Estimated by a model fitted to DFT

[ML-predicted HSE06] monoclinic Ga2O3, 1NN complex of the Cl_i defect with P at a site normally held by O: E_B (neutral) = 1.52 eV
[ML-HSE06] monoclinic HfO2, C_Hf-Mn_i complex: complex binding energy with E_F at mid-gap = 2.4 eV
[estimated HSE06] wurtzite BeO, Cl substituting for O paired with substitutional Zr on the Be sublattice: stabilization energy of the pair in Cl_O(+1) + Zr_Be(+1) → Cl_O–Zr_Be(+2) = -0.22 eV
[ML-estimated HSE06] α-Al2O3 (space group R-3c), nearest-neighbor pair of a lithium atom occupying an aluminum site and a Ga_Al substitution: charge-conserving binding energy for Ga_Al(0) + Li_Al(+1) → Ga_Al–Li_Al(+1) = 0.05 eV
[ML-HSE06] wurtzite ZnO, V_Zn-C_i pair: binding energy (positive if they attract) (between neutral defects) = 5.45 eV
[ML-estimated HSE06] C (space group Fd-3m), Pd substituting for C paired with Cl occupying one C site at nearest-neighbour distance: binding energy (positive if they attract) (Cl_C(-1) + Pd_C(-2) → Cl_C–Pd_C(-3)) = 3.63 eV
[ML-estimated HSE06] zinc-blende GaAs, substitutional Be on the Ga site adjacent to Te occupying one As site: energy released by the reaction Be_Ga(-1) + Te_As(+1) → Be_Ga–Te_As(0) = 0.48 eV
[surrogate HSE06] low quartz (SiO2), one Li atom in place of a host Si atom immediately neighbouring O at a site normally held by Si: binding energy (positive if they attract) (Fermi level at the valence band's top) = 1.06 eV
[ML-estimated HSE06] bulk hexagonal BN, As on B's site next to B on N's site: charge-conserving binding energy for As_B(0) + B_N(0) → As_B–B_N(0) = 4.16 eV
[ML-predicted HSE06] bixbyite In2O3 (space group Ia-3), As_O-V_In complex: binding energy associated with As_O(+3) + v_In(+1) → As_O–v_In(+4) = 7.06 eV
[ML-HSE06] wurtzite GaN, nearest-neighbor pair of an extra, interstitial Li atom and a Sn atom occupying a Ga site: pair binding energy for a Fermi level at the valence band's top = -0.45 eV
[ML-HSE06] 4H-SiC, S_C-S_Si complex: binding energy (attraction positive) for S_C(+1) + S_Si(0) → S_C–S_Si(+1) = 1.68 eV
[ML-HSE06] anatase TiO2, first-neighbour pair formed by substitutional Nb on the Ti site and interstitial K: binding energy for E_F pinned at mid-gap = -0.12 eV
[ML-HSE06] β-Si3N4, C_Si-In_Si complex: reaction energy gain for C_Si(+1) + In_Si(0) → C_Si–In_Si(+1) = 1.02 eV
[ML-predicted HSE06] alpha-SnO (space group P4/nmm), complex of Y on the Sn site and a Mn_i interstitial: pair binding energy at total charge +2 = -0.04 eV
[ML-HSE06] orthorhombic Si2N2O, nearest-neighbour pair of Se at a site normally held by O and Nb on the Si sublattice: pair binding energy (Nb_Si(+1) + Se_O(+2) → Nb_Si–Se_O(+3)) = -0.14 eV